A machine-learned model estimated all of the following values to approximate the stated functional; they are not calculations or measurements. Some random noise has been added.

What does ML-r2SCAN give for the segregation energy (negative when the best interface site is more stable than a site inside the semiconductor) of an interstitial Zr atom located at the Ge(111)/Zr2Rh boundary (remark: an idealized interface)? -3.8 eV.
The predicted best-site segregation energy for substitutional Sn on the Si site at an interface site in the Sr/Si(001) stack (remark: an idealized interface), using ML-r2SCAN, is -0.8 eV.
For the 1NN complex of Cr at an interstitial site with an interstitial Cu atom in zinc-blende InP, the defect binding energy (pair and separate parts all uncharged, positive means bound) expected from ML-HSE06 is 0.44 eV.
Density functional theory with ML-r2SCAN puts the bulk-to-interface segregation energy for the Mo_i defect located at the Ge(001)/VIr3 (relaxed from COD 1538096) boundary (remark: an idealized interface) at about -2.7 eV.
The ML-r2SCAN number for the segregation energy (best interface site versus semiconductor bulk, negative values favour pile-up) of an extra Pt atom between lattice sites at the boundary between SiGe(110) and a film of NiSi (remark: an idealized interface) is -2.7 eV.
In the ML-r2SCAN description of an interface between amorphous Zr0.9Al0.1O1.95 and Si(001) containing one B atom in an interstitial position (remark: an idealized interface; a learned potential made the glass), the segregation energy (dopant energy at the best interface site minus that inside the semiconductor) is about -2.5 eV.
As for TiN(001) bonded to HfSi(111) (FeB structure) with 7.3 atoms of Cl per square nanometre in between (remark: not checked against measurements), the work of separation (relaxed, with the impurity staying on whichever surface gives the lower energy) with ML-r2SCAN comes out at about 0.49 J/m².
The ML-r2SCAN number for the segregation energy (dopant energy at the best interface site minus that inside the semiconductor) of the Mo interstitial at the interface that Si(111) forms with Y3Ge5 (remark: an idealized interface) is -0.3 eV.
The minimum segregation energy (interface minus semiconductor interior, at the most favourable site) that ML-r2SCAN assigns to P on the Si sublattice in the interfacial region of TiCr2/Si(111) (remark: an idealized interface) is -1.4 eV.
Note that the ML-HSE06 defect binding energy (pair and separate parts all uncharged, positive means bound) for GaAs with Te on the As sublattice sitting right next to vanadium at a site normally held by Ga is 0.2 eV.
The ML-HSE06 functional places the binding energy (drop in energy from two distant neutral defects to one neutral pair) for a complex of the Re-on-Ge substitution and a single Sc interstitial at nearest-neighbour separation in SiGe, ordered as zinc blende (the real alloy is random) at 2.33 eV.
Question: For the product of an extra Fe atom between lattice sites falling into the V_O defect in monoclinic HfO2 (remark: all defects neutral), what is the binding energy in ML-HSE06? Answer: about 1.54 eV.
What does ML-HSE06 give for the defect-pair binding energy (all species neutral, positive for attraction) of Ca occupying one Ge site directly beside the S_Si substitutional defect in SiGe (F-43m)? 3.01 eV.
Going by ML-HSE06, the neutral-state binding energy for the As_N substitutional defect immediately neighbouring one S atom in place of a host N atom in bulk hexagonal BN should be about 1.4 eV.
What does ML-HSE06 give for the pairwise binding energy of an extra Cu atom between lattice sites captured by a vacancy left by a missing Ge atom in SiGe (remark: all defects neutral)? 2.97 eV.
